1. AmNbOF₆ in Aem2, #39: ML-r2SCANh estimated smallest direct gap 2.5 eV
2. Sr-Pt-Sn compound Sr₂PtSn₆ in P3̄m1, #164: ML-DFT-r2SCAN stiffness matrix element C44 22 GPa